{"compound": "Rb₂SrSnCl₆", "space_group": "Fm3̄m", "method": "ML-DFT-HSE06", "estimated bandgap [eV]": 4.28}